Crystal; Symmetry; System; Functional; Remark; Result
monoclinic CsKTiSe3 (cesium potassium titanium selenide); C2/c; -; ML-r2SCAN+rVV10; -; effective mass of a hole (m*_h) 0.98 m_0
amorphous Lu55La34Hf11 oxynitride with 16% N; -; -; ML-r2SCAN+rVV10; a learned potential made the glass; formation energy -3.35 eV/atom
amorphous (ZrO2)0.72(BaO)0.28; -; -; ML-r2SCAN+rVV10; a learned potential made the glass; formation energy -3.58 eV/atom
monoclinic Nd2OsSi2 (neodymium osmium silicide); C2/m; -; ML-r2SCAN+rVV10; -; modulus of rigidity 52 GPa
monoclinic Ac8S4Se3; Cm; -; ML-r2SCAN; -; unscreened plasma frequency 2.51 eV
tetragonal CdCu2SiTe4; I-42m; (101) slab, from the bulk band edges; ML-HSE06; -; ionization potential 5.18 eV
interface of SrZrO3 with SrSnO3, strained to SrTiO3 (001); -; -; an ML model of a dielectric-dependent hybrid + SOC; this method failed a lab check; valence band lineup (SrZrO3 measured from SrSnO3) 0.31 eV
P-3m1 SrMg2Bi2(0001) on F-43m SiGe(110); -; -; ML-r2SCAN+rVV10 with HSE06 band edges; -; valence band lineup (SrMg2Bi2 measured from SiGe) 0.25 eV